{"compound": "Ir2Be", "space_group": "P-3m1", "system": "neutral Ir vacancy (V_Ir), Ir-rich limit", "method": "ML-r2SCAN meta-GGA", "E_form [eV]": 1.59}
{"compound": "LiLa2(CN2)2F3", "space_group": "P2_1/c", "system": "neutral N vacancy (V_N), N-rich limit", "method": "ML-r2SCAN meta-GGA", "E_form [eV]": 3.16}
{"compound": "Ca3Y2N4", "space_group": "C2/c", "system": "neutral N vacancy, N-rich", "method": "ML-r2SCAN meta-GGA", "E_form [eV]": 3.25}
{"compound": "Cu2Mo2O7", "space_group": "Fd-3m", "system": "neutral O vacancy (V_O), O-rich limit", "method": "ML-r2SCAN meta-GGA", "E_form [eV]": 2.69}
{"compound": "Ca4BiSbN", "space_group": "I4mm", "system": "neutral N vacancy (V_N), N-rich limit", "method": "ML-r2SCAN meta-GGA", "E_form [eV]": 0.91}
{"compound": "Cu2Pd3Se4", "space_group": "P2_1", "system": "neutral Se vacancy (V_Se), Se-rich limit", "method": "ML-r²SCAN+rVV10", "E_form [eV]": 2.12}
{"compound": "Cu2CdSnTe2Se2", "space_group": "C2", "system": "neutral Te vacancy (V_Te), Te-rich limit", "method": "ML-r2SCAN meta-GGA", "E_form [eV]": 1.57}
{"compound": "MgMn2Sb2", "space_group": "P-3m1", "system": "neutral Mg vacancy (V_Mg), Mg-rich limit", "method": "ML-r2SCAN meta-GGA", "E_form [eV]": 1.14}
{"compound": "YAu3In", "space_group": "Pmmn", "system": "neutral In vacancy, In-rich", "method": "ML-r2SCAN meta-GGA", "E_form [eV]": 1.25}
{"compound": "Co2PdPt2", "space_group": "C2/m", "system": "neutral Co vacancy (V_Co), Co-rich limit", "method": "ML-r2SCAN meta-GGA", "E_form [eV]": 1.32}
{"compound": "SrCeO3", "space_group": "R3c", "system": "neutral O vacancy (V_O), O-rich limit", "method": "ML-r2SCAN meta-GGA", "E_form [eV]": 5.20}
{"compound": "Cu2HgCdTe4", "space_group": "I-4", "system": "neutral Te vacancy (V_Te), Te-rich limit", "method": "ML-r²SCAN+rVV10", "E_form [eV]": 1.25}